Estimates, from a fitted model

Columns: ML-estimated dielectric constant; ML-estimated fundamental band gap [eV]; ML-estimated bulk modulus B [GPa]; ML-estimated elastic modulus E [GPa]
La2CoCuO6, 26 0.49 150 138
Sr5Ta1.91Nb2.09O15, 36 4.05 130 171
SrYb2PdO5, 18 2.67 130 157
TeN4C4O10, 6.6 3.74 17 23.4
Ba8As4Br6O11, 10 3.93 37 47.1
Ti3B2O9, 17 3.55 110 165
Pd1.92Nd0.04Ce0.04Mg0.9Zn0.1Si2O7, 7.1 2.25 120 139